Machine-learning estimates, not calculations

Compound	Symmetry	System	Theory	Remark	Result
monoclinic Ga2O3	-	Zr on Ga's site next to interstitial F	surrogate HSE06	-	binding energy with pair and constituents neutral 3.81 eV
rhombohedral LaAlO3	-	V_O-Cr_i complex	ML-HSE06	-	binding energy (positive if they attract) (v_O(0) + Cr_i(0) → v_O–Cr_i(0)) 1.12 eV
ZnTe	F-43m	Se on Te's site next to a vacancy of Zn	ML-HSE06	shallow levels aren't counted	ε(-1/-2) − E_V 0.52 eV
h-BN	-	one Ga atom in place of a host B atom with substitutional Cl on the N site as its nearest neighbour	estimated HSE06	-	binding energy of the pair in charge state +2 0.84 eV